According to ML-r²SCAN+rVV10, monoclinic Ir2UO7 (space group Pc) has a magnetic moment per atom of 0.00 μB/atom.
At the ML-r²SCAN level, KCr2S3 (space group R-3m) shows a magnetic moment per atom of 0.83 μB/atom.
At the ML-r²SCAN level, trigonal SrFe2ZrO6 (space group P-31m) shows a magnetic moment per atom of 0.00 μB/atom.
At the ML-r²SCAN+U level, monoclinic CoSn(AsO4)2 (space group P21/m) shows a magnetic moment per atom of 0.00 μB/atom.